At the ML-r2SCAN+U level, Mn9Al6Ga2Si3O32 (P-1) shows an electron density-of-states effective mass of 7.1 m0.

At the ML-r2SCAN+U+rVV10 shifted to the HSE06 gap level, In3V2Br9 (P63/mmc) shows a refractive index extrapolated to infinite wavelength of 2.11.

According to ML-DFT-r2SCAN, SrCdFe2GeB3 (R3m) has a Re(ε) at 633 nm of 3.5.

At the ML-DFT-r2SCAN level, Mo8N (I4/mmm) shows a density of states at the Fermi energy of 0.587 per eV per atom.

At the ML-r2SCAN+U+rVV10 level, ordered PoBr0.5Cl1.5 (Pmn21) shows a D_calc of 5.19 g cm⁻³.

According to ML-DFT-r2SCAN, the K2ZrF6 (110) surface (Fm-3m) (from the bulk band edges) has a CBM depth below vacuum of 1.84 eV.

According to ML-DFT-HSE06, Mg11CdO12 (P-3m1) has a D_calc of 4.17 g cm⁻³.

According to ML-r2SCAN+rVV10, Mg2AgBi2 (P63/mmc) has an imaginary part of the dielectric constant at a wavelength of 633 nm of 19.8.

According to ML-DFT-r2SCAN, ordered Mg0.75Zn0.25Ir2 (R3m) has a min. plasma freq. of 3.69 eV.

At the ML-DFT-r2SCAN level, Ba3Fe2TeO9 (P63mc) shows a zone-center wavenumber ν_LO of the highest longitudinal mode of 753 1/cm.

At the ML-DFT-r2SCAN level, RbTi2(PO4)3 (R-3c) shows an E_coh of 5.84 eV per atom.

At the ML-DFT-r2SCAN level, Tc4C2O (C2/m) (remark: probably metallic, and in good metals electrons carry most of the heat) shows a κ_ph,min of 1.72 W/(m K).

According to ML-DFT-r2SCAN, FrKRbCrF6 (Fm-3m) has a J_s of 0.204 T.

At the ML-DFT-r2SCAN level, FeAl2 (Fddd) shows a vibrational free energy F_vib at T = 200 K of 40.8 meV per atom.

At the ML-DFT-r2SCAN level, Zr3Ti2Mn3 (R3m) shows a ρλ of 19.4 ×10⁻¹⁶ Ω m².

At the ML-DFT-r2SCAN level, BaZrAu (P4/nmm) shows a formation energy per atom including spin-orbit coupling of -0.48 eV per atom.

At the ML-r2SCAN+rVV10 shifted to the HSE06 gap level, Ba3CeCoO6 (R-3c) shows a direct absorption edge (α = 10 μm⁻¹) of 3.89 eV.

According to ML-DFT-r2SCAN, Hf2TaNbC4 (C2/m) has a CIE 1976 lightness of 61.9.

According to ML-DFT-r2SCAN, Y4MgZr8Ga4S7 (R-3m) has a density of states at the Fermi energy of 0.362 per eV per atom.

At the ML-r2SCAN+rVV10 level, Nb3SI6Br (P3m1) shows an effective mass of electrons along the crystallographic c axis of 0.96 m0.

According to ML-DFT-r2SCAN, IrMnNi6 (P4/mmm) has an imaginary part of the dielectric constant due to interband transitions at 1 eV of 44.1.

According to ML-DFT-r2SCAN, Zn4AuPt5 (P21) has a stiffness matrix element C44 of 60.2 GPa.

According to ML-DFT-r2SCAN, LiAg2AsS4 (I-4) has a hole density-of-states effective mass of 2.27 m0.

At the ML-DFT-r2SCAN level, EuV2Al20 (Fd-3m) shows a volume per atom of 16.4 Å³/atom.